Neither calculated nor measured, every value below is a machine-learned model's estimate of what the named method would find. Some random noise has been added.

Method: surrogate r2SCAN; property: segregation energy (final minus initial energy as the dopant leaves the semiconductor interior for the best interface site); structure: S at an interstitial site sitting between the TiGe2 film and the SiGe(001) surface (remark: an idealized interface); value: -2.7 eV.
Based on surrogate r2SCAN+rVV10, the separation energy per unit area (after relaxation, impurity kept on the side that minimizes the energy) for Ru(0001) on spinel-type MgGa2O4(001) with H at 13.0 atoms per nm² between them (remark: this method failed a lab check: a work of adhesion's change between two substrates) is estimated at 0.3 J/m2.
This section concerns an extra Cu atom between lattice sites sitting between the NbS film and the Si(001) surface (remark: an idealized interface), whose segregation energy per dopant atom in surrogate r2SCAN is -1.4 eV.
Checked the surrogate r2SCAN+rVV10 relaxed work of separation (impurity left on the energetically preferred surface) for the Pt3Sn(111)-on-V-ended aluminium diboride-type VB2(0001) interface carrying 12.0 N atoms per square nanometre (remark: this method has passed no lab check, and failed one on pairs that react) and got about 1.6 J/m2.
The predicted complex binding energy (sum of the two neutral formation energies minus that of the neutral pair) for a complex of O at an interstitial site and C occupying one O site at nearest-neighbour separation in β-Ga2O3, using surrogate HSE06, is 2.66 eV.
For one Ag atom in an interstitial position at an interface site in the Sc/Si(001) stack (remark: an idealized interface), the segregation energy at the surrogate r2SCAN level of theory is -2.99 eV.
Evaluating the total cluster binding energy for a vacancy with one N and two Se on neighbouring lattice sites in germanium (remark: all defects neutral) with surrogate HSE06 gives about 6.2 eV.
Result for the 1NN complex of the Sb_Si substitutional defect with the Nb_Ge substitutional defect in SiGe, surrogate HSE06 level, pair dissociation energy (energy needed to split the neutral pair into isolated neutral defects): 1.08 eV.
This section concerns an overlayer of Cu(111) on LiNbO3(11-20) (lithium niobate structure) with O at 4.9 atoms per nm² at the buried interface (remark: this method failed a lab check: a work of adhesion's change between two substrates), whose relaxed work of separation (impurity left on the energetically preferred surface) in surrogate r2SCAN+rVV10 is 1.24 J/m2.
The surrogate r2SCAN value of the dopant segregation energy for one Nb atom in an interstitial position at the plane of contact between Yb (fcc) and Si(001) (remark: an idealized interface) is -1.2 eV.
Applied to rock salt-type MgO(001) covered first with 1.4e15 Cl atoms per square centimetre and then with Ni(001) (remark: this method failed a lab check: a work of adhesion's change between two substrates), surrogate r2SCAN+rVV10 gives the relaxed film-substrate work of separation as 0.6 J/m².
Surrogate HSE06 | substitutional Bi on the Si site and the Br_Si substitutional defect on neighbouring sites in SiGe, ordered as zinc blende (the real alloy is random) | pair binding energy (energy of the isolated neutral defects minus that of the neutral pair) | 1.1 eV
Applied to the RuAl(110)/rhombohedral perovskite-type LaAlO3(10-14) interface after the addition of N at an areal density of 7.4 nm^-2 (remark: this method failed a lab check: a work of adhesion's change between two substrates), surrogate r2SCAN+rVV10 gives the relaxed separation work (lower of the values for leaving the impurity on the film or on the substrate) as about 2.0 J/m2.
The short answer is that the surrogate r2SCAN interfacial work of separation (both surfaces relaxed, impurity retained by the one that binds it more strongly) for the Sn(100)/Ti-ended Mn5Si3-type Ti5Si3(0001) boundary decorated with 6.3 atoms/nm² of F (remark: not checked against measurements) is 0.62 J/m2.
Using surrogate r2SCAN, we find that the segregation energy (dopant energy at the best interface site minus that inside the semiconductor) for one Fe atom in an interstitial position placed at the Ni2Ge-on-Si(110) interface (remark: an idealized interface) is -2.3 eV.
In this work, the interfacial work of separation (both surfaces relaxed, impurity retained by the one that binds it more strongly) for Sr(001) on rock salt-type ZrC(001) with S at a dose of 1.3e15 cm^-2 where the two meet (remark: this method has passed no lab check, and failed one on pairs that react) at the surrogate r2SCAN+rVV10 level is 0.3 J/m².
Modelling a film of Re(0001) on β-silicon nitride-type Si3N4(0001) with a sheet density of 1.0e15 B atoms per cm² at the interface (remark: this method failed its lab check) with surrogate r2SCAN+rVV10, one finds that the film-substrate work of separation (including relaxation, with the impurity remaining on the surface where it is more stable) is 3.2 J/m².
